| compound | functional | remark | electron barrier from the first layer into the second [eV] |
|---|---|---|---|
| Al<sub>0.625</sub>Ga<sub>0.375</sub>As<sub>0.3125</sub>P<sub>0.6875</sub>/GaAs<sub>1−x</sub>Sb<sub>x</sub> (x = 0.375) heterojunction (substrate: GaAs(001)) | ML-HSE06+SOC | this method failed a lab check | 0.15 |
| In0.25Ga0.75As0.75Sb0.25/InAs0.9375Sb0.0625 on In0.6875Al0.3125As(001) | ML-HSE06+SOC | this method failed a lab check | -0.29 |
| GaAs0.25Sb0.75/In0.6875Ga0.3125As0.5P0.5 on GaAs0.8125P0.1875(001) | ML-HSE06+SOC | this method failed a lab check | -0.35 |
| In<sub>0.125</sub>Al<sub>0.6875</sub>Ga<sub>0.1875</sub>N/In<sub>x</sub>Al<sub>1−x</sub>N (x = 0.1875) heterojunction (substrate: GaN(0001)) | ML-HSE06+SOC | this method failed a lab check | -0.08 |
| In0.4375Ga0.5625As0.75Sb0.25/ZnTe on InP(001) | ML-HSE06+SOC | this method failed a lab check | 1.26 |
| In<sub>x</sub>Ga<sub>1−x</sub>P (x = 0.9375)/Al<sub>x</sub>Ga<sub>1−x</sub>Sb (x = 0.6875) heterojunction (substrate: GaSb(001)) | ML-HSE06+SOC | this method failed a lab check | 0.98 |
| CdSe/In<sub>0.625</sub>Al<sub>0.1875</sub>Ga<sub>0.1875</sub>As<sub>0.5</sub>Sb<sub>0.5</sub> heterojunction (substrate: InAs(001)) | ML-HSE06+SOC | this method failed a lab check | 0.31 |
| Si<sub>0.15625</sub>Ge<sub>0.78125</sub>Sn<sub>0.0625</sub>/Si heterojunction (substrate: Ge(001)) | ML-HSE06+SOC | this method failed a lab check | -0.81 |
| GaAs<sub>1−x</sub>P<sub>x</sub> (x = 0.375)/AlP heterojunction (substrate: Sn(001)) | ML-HSE06+SOC | this method failed a lab check | -0.14 |
| Zn<sub>0.8125</sub>Mg<sub>0.1875</sub>S<sub>0.0625</sub>Se<sub>0.9375</sub>/Ge heterojunction (substrate: Si<sub>0.25</sub>Ge<sub>0.75</sub>(001)) | ML-HSE06+SOC | this method failed a lab check | -0.04 |
| In0.1875Al0.8125As/Hg0.25Zn0.625Mg0.125S0.5Se0.5 on GaAs(001) | ML-HSE06+SOC | this method failed a lab check | -0.64 |
| InP/Al0.9375Ga0.0625As0.8125Sb0.1875 on InP(001) | ML-HSE06+SOC | this method failed a lab check | 0.41 |
| Cd<sub>0.5</sub>Mg<sub>0.5</sub>Se<sub>0.75</sub>Te<sub>0.25</sub>/InP<sub>1−x</sub>Sb<sub>x</sub> (x = 0.25) heterojunction (substrate: Hg<sub>0.625</sub>Zn<sub>0.375</sub>Te(001)) | ML-HSE06+SOC | this method failed a lab check | -0.60 |
| ZnTe/CdS<sub>0.125</sub>Se<sub>0.25</sub>Te<sub>0.625</sub> heterojunction (substrate: CdTe(110)) | ML-HSE06+SOC | this method failed a lab check | -0.65 |
| ZnS<sub>1−x</sub>Te<sub>x</sub> (x = 0.4375)/GaAs<sub>1−x</sub>P<sub>x</sub> (x = 0.1875) heterojunction (substrate: InAs(001)) | ML-HSE06+SOC | this method failed a lab check | -0.61 |
| In<sub>x</sub>Ga<sub>1−x</sub>As (x = 0.8125)/Hg<sub>0.1875</sub>Cd<sub>0.8125</sub>S<sub>0.6875</sub>Se<sub>0.3125</sub> heterojunction (substrate: GaAs<sub>0.3125</sub>Sb<sub>0.6875</sub>(110)) | ML-HSE06+SOC | this method failed a lab check | 0.02 |
| In<sub>x</sub>Ga<sub>1−x</sub>P (x = 0.875)/AlAs heterojunction (substrate: Al<sub>0.875</sub>Ga<sub>0.125</sub>As(001)) | ML-HSE06+SOC | this method failed a lab check | 0.28 |
| CdSe0.5Te0.5/InSb on InSb(110) | ML-HSE06+SOC | this method failed a lab check | 0.04 |
| In0.375Ga0.625Sb/Cd0.6875Mg0.3125Se0.125Te0.875 on InP(001) | ML-HSE06+SOC | this method failed a lab check | 0.09 |
| MgS<sub>1−x</sub>Se<sub>x</sub> (x = 0.6875)/InSb heterojunction (substrate: GaSb(110)) | ML-HSE06+SOC | this method failed a lab check | -0.31 |
| In<sub>x</sub>Ga<sub>1−x</sub>As (x = 0.5)/GaAs heterojunction (substrate: GaAs(001)) | ML-HSE06+SOC | this method failed a lab check | 0.35 |
| Ge<sub>1−x</sub>Sn<sub>x</sub> (x = 0.125)/Si<sub>1−x</sub>Ge<sub>x</sub> (x = 0.9375) heterojunction (substrate: Mg<sub>0.75</sub>Ge<sub>0.25</sub>(001)) | ML-HSE06+SOC | this method failed a lab check | 0.14 |
| Al<sub>x</sub>Ga<sub>1−x</sub>P (x = 0.1875)/In<sub>0.375</sub>Al<sub>0.125</sub>Ga<sub>0.5</sub>As heterojunction (substrate: ZnS(110)) | ML-HSE06+SOC | this method failed a lab check | -0.43 |
| Hg<sub>x</sub>Mg<sub>1−x</sub>Te (x = 0.5)/In<sub>x</sub>Al<sub>1−x</sub>As (x = 0.375) heterojunction (substrate: InP(001)) | ML-HSE06+SOC | this method failed a lab check | 0.18 |